{"compound": "Ta4Mn3Ga6Cu3Ni3", "space_group": "R-3m, no. 166", "method": "ML-r2SCAN", "modulus of elasticity in shear [GPa]": 78}
{"compound": "ordered K0.5Rb0.5Na0.5Li0.5HfO3", "space_group": "Pnma, no. 62", "system": "temperature: 300", "method": "ML-r²SCAN+rVV10", "isotopically pure average lattice thermal conductivity at 300 K (r2SCAN, BTE) [W/m-K]": 3.4}
{"compound": "MnGaCuSiGeIr", "space_group": "Cmmm", "method": "ML-r2SCAN", "E_form [eV per atom]": -0.23}
{"compound": "Al (110)/YF3 (010) interface", "method": "ML-r²SCAN+rVV10 with HSE06 band edges", "remark": "this method failed a lab check", "electron injection barrier [eV]": 2.85}
{"compound": "ZrO2 (−111) (baddeleyite structure)–AgMg (110) interface", "method": "ML-r²SCAN+rVV10", "remark": "this method failed a lab check", "interface separation energy [J m-2]": 1.09}
{"compound": "GaP0.5625Sb0.4375/Al0.5625Ga0.4375As on Si0.25Ge0.75(001)", "method": "ML-HSE06 + SOC", "remark": "this method failed a lab check", "barrier height for holes going from GaP0.5625Sb0.4375 to Al0.5625Ga0.4375As [eV]": 0.68}
{"compound": "LaSb (100)/Zn2PN3 (100) interface", "method": "ML-r²SCAN+rVV10 with HSE06 band edges", "remark": "this method failed a lab check", "electron injection barrier [eV]": 2.14}
{"compound": "C13H16O3", "space_group": "Amm2, no. 38", "method": "ML-r2SCAN", "conduction-band effective mass [mₑ]": 5.8}
{"compound": "C8H7Br3Ag4", "space_group": "P-1, no. 2", "method": "ML-r²SCAN+rVV10", "modulus of elasticity in shear [GPa]": 9.2}
{"compound": "GaAs0.9375P0.0625/In0.125Ga0.875As on AlAs0.8125P0.1875(001)", "method": "ML-HSE06 + SOC", "remark": "this method failed a lab check", "barrier height for electrons going from GaAs0.9375P0.0625 to In0.125Ga0.875As [eV]": -0.19}
{"compound": "S in the Ru matrix (T = 550 K)", "method": "ML-r2SCAN", "grain-boundary segregation free energy ΔG_seg [eV]": -1.68}
{"compound": "Ce2CdO2Se2", "space_group": "P42/nmc, no. 137", "system": "calculated at 300 K", "method": "ML-r2SCAN", "isotopically pure lattice thermal conductivity [W/m-K]": 3.7}
{"compound": "RuSb2 (101)/InP (100) heterointerface", "method": "ML-r²SCAN+rVV10 with HSE06 band edges", "barrier height for holes going from RuSb2 to InP [eV]": 0.65}
{"compound": "Hf2Al2TlBO10", "space_group": "R3m", "method": "an ML model of an optimally tuned hybrid", "estimated band gap [eV]": 4.02}
{"compound": "TaPd", "space_group": "P4/mmm, no. 123", "system": "(001) facet", "method": "ML-r2SCAN", "WF [eV]": 4.52}
{"compound": "AcSnRuO6", "space_group": "P-31c, no. 163", "method": "ML-r2SCAN", "valence-band hole effective mass [mₑ]": 4.4}